- Rb4Ni3F10 (P-1): ML-r2SCAN+U F_vib including zero-point energy at 200 K 19.5 meV/atom